Machine-learning estimates, not calculations

## I4/mmm NbGa3(112) on P6/mmm ScB2(11-20)
ML-estimated r2SCAN+rVV10 results
work per unit area to separate the interface into two free surfaces: 3.41 J m-2

## film of CoGe₂(111) on AlN(101̄0)
ML-estimated r2SCAN+rVV10 results
remark: this method failed a lab check: work of separation
work per unit area to separate the interface into two free surfaces: 1.57 J m-2

## Fd-3m LaRu2(111) on P63/mmc Li3P(0001)
ML-estimated r2SCAN+rVV10 results
remark: this method failed a lab check: work of separation
work per unit area to separate the interface into two free surfaces: 1.71 J m-2

## film of IrSi(101) on PtGe(101)
ML-estimated r2SCAN+rVV10 results
work per unit area to separate the interface into two free surfaces: 2.8 J m-2

## film of NbAs(101) on PtAs₂(110)
ML-estimated r2SCAN+rVV10 results
remark: this method failed a lab check: work of separation
work per unit area to separate the interface into two free surfaces: 2.49 J m-2

## film of Ti₂C(111) on LaRu₂(111)
ML-estimated r2SCAN+rVV10 results
work per unit area to separate the interface into two free surfaces: 3.04 J m-2

## film of PaN(100) on Hf₂S(0001)
ML-estimated r2SCAN+rVV10 results
work per unit area to separate the interface into two free surfaces: 2.72 J m-2

## film of Hf(101̄0) on As₂Te₃(001)
ML-estimated r2SCAN+rVV10 results
remark: this method failed a lab check: work of separation
work per unit area to separate the interface into two free surfaces: 3.18 J m-2

## film of CuAl(001) on Fe₃Al(100)
ML-estimated r2SCAN+rVV10 results
work per unit area to separate the interface into two free surfaces: 3.79 J m-2

## C2/m Hf2Te(001) on Pm-3m SrTiO3(110)
ML-estimated r2SCAN+rVV10 results
remark: this method failed a lab check: work of separation
work per unit area to separate the interface into two free surfaces: 1.04 J m-2

## interface between CuZn(110) and zinc blende-structured BN(110)
ML-estimated r2SCAN+rVV10 results
remark: this method failed its lab check
reversible work per unit area to separate the interface into two free surfaces: 1.07 J m-2

## film of HoTl(110) on RbDyO₂(101̄4)
ML-estimated r2SCAN+rVV10 results
remark: this method failed a lab check: work of separation
work per unit area to separate the interface into two free surfaces: 1.23 J m-2

## film of Sr₃SnO(110) on GaSb(110)
ML-estimated r2SCAN+rVV10 results
remark: this method failed a lab check: work of separation
work per unit area to separate the interface into two free surfaces: 0.94 J m-2

## film of LaRh(010) on Bi₂O₂S(021)
ML-estimated r2SCAN+rVV10 results
remark: this method failed a lab check: work of separation
work per unit area to separate the interface into two free surfaces: 1.58 J m-2

## Li(110) on SrMoO4(112) (scheelite structure)
ML-estimated r2SCAN+rVV10 results
remark: this method failed a lab check: a work of adhesion's change between two substrates
reversible work per unit area to separate the interface into two free surfaces: 1.15 J m-2

## film of YPt₃(100) on Cu₁₅Si₄(100)
ML-estimated r2SCAN+rVV10 results
work per unit area to separate the interface into two free surfaces: 4.05 J m-2

## film of YB₄(110) on PrOI(001)
ML-estimated r2SCAN+rVV10 results
remark: this method failed a lab check: work of separation
work per unit area to separate the interface into two free surfaces: 0.53 J m-2

## film of TaN(101̄1) (P6̄2m) on SnWO₄(010)
ML-estimated r2SCAN+rVV10 results
remark: this method failed a lab check: work of separation
work per unit area to separate the interface into two free surfaces: 0.91 J m-2

## film of Pd(100) on ZrGe(010)
ML-estimated r2SCAN+rVV10 results
work per unit area to separate the interface into two free surfaces: 4.01 J m-2

## Pnnm Pd2B(110) on I4/m CsAgO(110)
ML-estimated r2SCAN+rVV10 results
remark: this method failed a lab check: work of separation
work per unit area to separate the interface into two free surfaces: 0.91 J m-2

## Fd-3m SrPd2(111) on Fd-3m LaPt2(111)
ML-estimated r2SCAN+rVV10 results
work per unit area to separate the interface into two free surfaces: 2.95 J m-2

## film of YPt₂(110) on Au(111)
ML-estimated r2SCAN+rVV10 results
work per unit area to separate the interface into two free surfaces: 2.6 J m-2

## film of Sr₃SnO(110) on Mo₃Ge(100)
ML-estimated r2SCAN+rVV10 results
work per unit area to separate the interface into two free surfaces: 1.66 J m-2

## film of Ta₄N₅(001) on fcc Co(100)
ML-estimated r2SCAN+rVV10 results
work per unit area to separate the interface into two free surfaces: 2.66 J m-2